- La3SbN2 (space group P6_3/mmc): ML-r²SCAN plasma frequency ωp 2.6 eV
- RaNi2N4 (space group Cmmm): ML-r²SCAN plasma frequency ωp 2.5 eV
- Ru2HfSn (space group P4/mmm): ML-r²SCAN plasma frequency ωp 1.2 eV
- Mg2CuAg (space group Fm-3m): ML-r²SCAN plasma frequency ωp 8.5 eV
- BaYNi2Ge2 (space group Pnma): ML-r²SCAN unscreened plasma frequency ωp from the r²SCAN functional 2.7 eV
- Cu2In3Sn (space group Pn-3m): ML-r²SCAN plasma frequency ωp 7.2 eV
- La2Zn3Ge (space group Pmm2): ML-r2SCAN, from the Fermi surface average Drude plasma frequency 2.9 eV
- CrCu5Ga2 (space group P4/mmm): ML-r²SCAN plasma frequency ωp 4.7 eV
- ordered Ba0.75Sr0.25Al2Zn2 (space group Cm): ML-r²SCAN plasma frequency ωp 3.2 eV
- O8Cu2Si (space group P4/mbm): ML-r²SCAN plasma frequency ωp 1.8 eV
- MoPt15B16 (space group Cm): ML-r²SCAN plasma frequency ωp 3.2 eV
- PtAgZn6 (space group P-6m2): ML-r²SCAN plasma frequency ωp 7.6 eV
- Ni2NbSe4 (space group P-31m): ML-r2SCAN+rVV10 plasma frequency ωp 2.2 eV
- Mg10Cr2Ge9N3 (space group Immm): ML-r²SCAN plasma frequency ωp 2.9 eV
- Cr2IrPdCu2Zn2 (space group P-4m2): ML-r²SCAN plasma frequency ωp 3.1 eV
- Ca3Cu2Ga9 (space group Immm): ML-r²SCAN plasma frequency ωp 4.3 eV
- PtTe (space group Fm-3m): ML-r2SCAN+rVV10 plasma frequency ωp 8.0 eV
- Ca4Sb5 (space group I4/mmm): ML-r²SCAN plasma frequency ωp 3.8 eV
- AgPdRhAu6 (space group I4mm): ML-r²SCAN plasma frequency ωp 5.0 eV
- Bi3Se4 (space group R-3m): ML-r2SCAN+rVV10 plasma frequency ωp 3.2 eV
- MnMg3 (space group Fm-3m): ML-r²SCAN plasma frequency ωp 5.5 eV
- Sr4Hg3P6Ru3W3 (space group P-4m2): ML-r²SCAN plasma frequency ωp 2.9 eV
- Sc7Sn2B10N (space group R3m): ML-r²SCAN plasma frequency ωp 3.5 eV
- Zn9Co9Cu2Au4 (space group P4/mmm): ML-r²SCAN plasma frequency ωp 5.2 eV